# Estimates from a network trained on simulations (not first-principles results)

Calculations on P6/mmm NdGa2(10-11) on Ia-3 Mg3P2(110) with ML-r²SCAN+rVV10 with HSE06 band edges (remark: this method failed a lab check; 4f levels left out) yield an n-SBH of 0.36 eV.
With ML-r²SCAN+rVV10 with HSE06 band edges, we obtain for TiSi(210)/InGaP<sub>2</sub>(112) [zincblende (110)] (remark: this method failed a lab check) an n-SBH of 0.80 eV.
Calculations on YH<sub>2</sub>(111)/BaTe<sub>2</sub>(100) with ML-r²SCAN+rVV10 with HSE06 band edges (remark: this method failed a lab check) yield an n-SBH of 0.55 eV.
With ML-r²SCAN+rVV10 with HSE06 band edges, we obtain for CuS<sub>2</sub>(100)/CaGa<sub>2</sub>As<sub>2</sub>(11-20) (remark: this method failed a lab check) an n-SBH of 0.96 eV.
With ML-r²SCAN+rVV10 with HSE06 band edges, we obtain for WP<sub>2</sub>(010)/Cu<sub>2</sub>CdSnS<sub>4</sub>(001) (remark: this method failed a lab check) an n-SBH of 0.28 eV.
Calculations on LaGa<sub>2</sub>(0001)/CaHI(001) with ML-r²SCAN+rVV10 with HSE06 band edges (remark: this method failed a lab check) yield an n-SBH of 0.27 eV.
With ML-r²SCAN+rVV10 with HSE06 band edges, we obtain for Ag(111)/SnF<sub>4</sub>(001) (remark: this method failed a lab check) an n-SBH of 0.02 eV.
With ML-r²SCAN+rVV10 with HSE06 band edges, we obtain for Pm-3m ThRh3(100) on Pnma SrSnO3(010) (remark: this method failed a lab check) an n-SBH of 0.35 eV.
Calculations on TaSi<sub>2</sub>(10-10)/Bi<sub>2</sub>S<sub>3</sub>(100) with ML-r²SCAN+rVV10 with HSE06 band edges (remark: this method failed a lab check) yield an n-SBH of -0.06 eV.
Calculations on ScSe(100)/KZnF<sub>3</sub>(100) with ML-r²SCAN+rVV10 with HSE06 band edges (remark: this method failed a lab check) yield an n-SBH of 0.67 eV.
With ML-r²SCAN+rVV10 with HSE06 band edges, we obtain for R-3m PtCoO2(01-12) on P-4m2 AlInP2(001) [zincblende (100)] (remark: this method failed a lab check) an n-SBH of 1.42 eV.
Calculations on I4/mcm Co2B(110) on Ia-3 Lu2O3(100) with ML-r²SCAN+rVV10 with HSE06 band edges (remark: this method failed a lab check) yield an n-SBH of 2.12 eV.
Calculations on Gd<sub>2</sub>BiO<sub>2</sub>(101)/Sb<sub>2</sub>S<sub>3</sub>(101), lattice match 2 with ML-r²SCAN+rVV10 with HSE06 band edges (remark: this method failed a lab check; 4f levels left out) yield an n-SBH of 0.40 eV.
With ML-r²SCAN+rVV10 with HSE06 band edges, we obtain for TiO(001)/BeTe(100) (remark: this method failed a lab check) an n-SBH of 1.36 eV.
Calculations on P63/mmc Ti2AlN(0001) on P-4m2 InGaP2(112) [zincblende (110)] with ML-r²SCAN+rVV10 with HSE06 band edges (remark: this method failed a lab check) yield an n-SBH of 0.62 eV.
With ML-r²SCAN+rVV10 with HSE06 band edges, we obtain for I4/mcm Co2B(101) on Fm-3m LiH(100) (remark: this method failed a lab check) an n-SBH of 1.28 eV.
Calculations on P42/mnm RuO2(110) on I-42d MgGeP2(110) with ML-r²SCAN+rVV10 with HSE06 band edges (remark: this method failed a lab check) yield an n-SBH of 1.23 eV.
With ML-r²SCAN+rVV10 with HSE06 band edges, we obtain for Pm-3m TmMg(110) on Fm-3m LaP(100) (remark: this method failed a lab check; 4f levels left out) an n-SBH of -0.53 eV.
With ML-r²SCAN+rVV10 with HSE06 band edges, we obtain for HfW<sub>2</sub>(100)/Mg<sub>2</sub>NF(001) (remark: this method failed a lab check) an n-SBH of 0.94 eV.
With ML-r²SCAN+rVV10 with HSE06 band edges, we obtain for Os(10-11)/HgF<sub>2</sub>(111) (remark: this method failed a lab check) an n-SBH of -0.11 eV.
With ML-r²SCAN+rVV10 with HSE06 band edges, we obtain for YPt<sub>3</sub>(111)/ZnAl<sub>2</sub>O<sub>4</sub>(110) (remark: this method failed a lab check) an n-SBH of 2.71 eV.
Calculations on P-6m2 TaN(10-10) on Pnma Ca3AsN(100), fit 4 with ML-r²SCAN+rVV10 with HSE06 band edges (remark: this method failed a lab check) yield an n-SBH of 1.72 eV.
Calculations on FeAl<sub>3</sub>Si<sub>2</sub>(001)/PtO<sub>2</sub>(110) with ML-r²SCAN+rVV10 with HSE06 band edges (remark: this method failed a lab check) yield an n-SBH of 0.88 eV.
With ML-r²SCAN+rVV10 with HSE06 band edges, we obtain for K(110)/CdTe(110) (remark: this method failed a lab check) an n-SBH of -0.03 eV.